Estimates for ideal, clean interfaces

tetragonal WSi2(110)/hexagonal MoC(10-11) stack by ML-predicted r2SCAN+rVV10 -> interfacial work of separation 4.3 J/m²